Approximate values from a learned model for real and hypothetical materials

MgCd2Se2Te [Cmc2_1], vacancy on the Cd sublattice, in the growth that favours it most by ML-r2SCAN+rVV10 with HSE06 band edges (remark: further charges may be stable) => formation energy with Fermi level at valence band top (charge +2) 1.34 eV
Ba3Al2F12 [Pnnm], O on the F site, in the growth that favours it most by ML-r2SCAN with HSE06 band edges (remark: further charges may be stable) => formation energy with Fermi level at valence band top (charge +2) -0.09 eV
chalcopyrite silver gallium telluride, vacancy on the Te sublattice, in the growth that favours it most by ML-r2SCAN+rVV10 with HSE06 band edges (remark: further charges may be stable) => formation energy with Fermi level at valence band top (charge +2) 1.95 eV
FeYO3 [Pnma], Y on the Fe site, in the growth that favours it most by ML-r2SCAN with HSE06 band edges (remark: further charges may be stable) => formation energy with Fermi level at valence band top (charge +2) 1.07 eV
Mg2ZnS3 [Cmc2_1], vacancy on the Zn sublattice, in the growth that favours it most by ML-r2SCAN with HSE06 band edges (remark: further charges may be stable) => formation energy with Fermi level at valence band top (charge +2) 1.02 eV
ordered Ga0.75Al0.25N [Pm], Pm on the Ga site, in the growth that favours it most by ML-r2SCAN with HSE06 band edges (remark: further charges may be stable) => formation energy with Fermi level at valence band top (charge +2) 2.77 eV
olivine-type Mg2SiSe4, Eu on the Mg site, in the growth that favours it most by ML-r2SCAN with HSE06 band edges (remark: further charges may be stable) => formation energy with Fermi level at valence band top (charge +2) 0.45 eV
Na4CdAs2 [R-3m], vacancy on the Cd sublattice, in the growth that favours it most by ML-r2SCAN+rVV10 with HSE06 band edges (remark: further charges may be stable) => formation energy with Fermi level at valence band top (charge +2) 0.69 eV
Ba2Cd2Se3S [C2], Se on S's site, in the growth that favours it most by ML-r2SCAN with HSE06 band edges (remark: further charges may be stable) => formation energy with Fermi level at valence band top (charge +2) 0.43 eV
SrMg2S3 [P-3m1], Cr on the Mg site, in the growth that favours it most by ML-r2SCAN with HSE06 band edges (remark: further charges may be stable) => formation energy with Fermi level at valence band top (charge +2) -1.76 eV
zinc telluride, In on the Zn site, in the growth that favours it most by ML-r2SCAN+rVV10 with HSE06 band edges (remark: further charges may be stable) => formation energy with Fermi level at valence band top (charge +2) -0.07 eV
Ca7Hf(BO3)6 [R-3], vacancy on the B sublattice, in the growth that favours it most by ML-r2SCAN with HSE06 band edges (remark: further charges may be stable) => formation energy with Fermi level at valence band top (charge +2) 1.14 eV
InPr2O4F [P32], S on F's site, in the growth that favours it most by ML-r2SCAN with HSE06 band edges (remark: further charges may be stable) => formation energy with Fermi level at valence band top (charge +2) -0.37 eV
cadmium selenide [P6_3mc], Ni on the Cd site, in the growth that favours it most by ML-r2SCAN+rVV10 with HSE06 band edges (remark: further charges may be stable) => formation energy with Fermi level at valence band top (charge +2) 1.11 eV
MgBe3S4 [P-43m], Mg on the S site, in the growth that favours it most by ML-r2SCAN with HSE06 band edges (remark: further charges may be stable) => formation energy with Fermi level at valence band top (charge +2) -1.50 eV
Mg8Zn7CdSe16 [P3m1], Zn self-interstitial, in the growth that favours it most by ML-r2SCAN with HSE06 band edges (remark: further charges may be stable) => formation energy with Fermi level at valence band top (charge +2) -1.31 eV
strontium metavanadate [C2/m], vanadium on the Sr site, in the growth that favours it most by ML-r2SCAN with HSE06 band edges (remark: further charges may be stable) => formation energy with Fermi level at valence band top (charge +2) -4.04 eV
Mg5SrO6 [C2/m], N on the O site, in the growth that favours it most by ML-r2SCAN with HSE06 band edges (remark: further charges may be stable) => formation energy with Fermi level at valence band top (charge +2) -0.09 eV
C10H15LiO2S [P-1], vacancy on the S sublattice, in the growth that favours it most by ML-r2SCAN with HSE06 band edges (remark: further charges may be stable) => formation energy with Fermi level at valence band top (charge +2) 0.63 eV
GeBi2Au2O6 [P2_12_12_1], Mg on the Au site, in the growth that favours it most by ML-r2SCAN with HSE06 band edges (remark: further charges may be stable) => formation energy with Fermi level at valence band top (charge +2) 0.85 eV
Sr3SnSe4 [I-43m], interstitial Sn, in the growth that favours it most by ML-r2SCAN+rVV10 with HSE06 band edges (remark: further charges may be stable) => formation energy with Fermi level at valence band top (charge +2) 0.25 eV
Mg5Se4Te [Aea2], interstitial Te, in the growth that favours it most by ML-r2SCAN with HSE06 band edges (remark: further charges may be stable) => formation energy with Fermi level at valence band top (charge +2) 1.15 eV
ZnSiO3 [R3c], O vacancy, in the growth that favours it most by ML-r2SCAN with HSE06 band edges (remark: further charges may be stable) => formation energy with Fermi level at valence band top (charge +2) -4.05 eV
KNb3O8 [Cmcm], Ti on Nb's site, in the growth that favours it most by ML-r2SCAN with HSE06 band edges (remark: further charges may be stable) => formation energy with Fermi level at valence band top (charge +2) -1.22 eV
Sc3Bi3TeS12 [C2/m], interstitial S, in the growth that favours it most by ML-r2SCAN with HSE06 band edges (remark: further charges may be stable) => formation energy with Fermi level at valence band top (charge +2) -0.28 eV
Sr2InTaO6 [C2/m], N on the O site, in the growth that favours it most by ML-r2SCAN with HSE06 band edges (remark: further charges may be stable) => formation energy with Fermi level at valence band top (charge +2) -0.60 eV
SrTeS2 [C2/c], vanadium on the Te site, in the growth that favours it most by ML-r2SCAN+rVV10 with HSE06 band edges (remark: further charges may be stable) => formation energy with Fermi level at valence band top (charge +2) 1.33 eV
Al3GdO6 [R-3], Au on the Gd site, in the growth that favours it most by ML-r2SCAN with HSE06 band edges (remark: further charges may be stable) => formation energy with Fermi level at valence band top (charge +2) 1.00 eV
Y2OS2 [P2_1/c], Ge on the O site, in the growth that favours it most by ML-r2SCAN with HSE06 band edges (remark: further charges may be stable) => formation energy with Fermi level at valence band top (charge +2) 0.11 eV
Mg2BeZnS4 [I-42m], vacancy on the Be sublattice, in the growth that favours it most by ML-r2SCAN with HSE06 band edges (remark: further charges may be stable) => formation energy with Fermi level at valence band top (charge +2) 0.94 eV
cadmium tin phosphide [I-42d], Cd on the P site, in the growth that favours it most by ML-r2SCAN with HSE06 band edges (remark: further charges may be stable) => formation energy with Fermi level at valence band top (charge +2) 1.21 eV
SrY2Si3O10 [P-1], vanadium on the Y site, in the growth that favours it most by ML-r2SCAN with HSE06 band edges (remark: further charges may be stable) => formation energy with Fermi level at valence band top (charge +2) -3.38 eV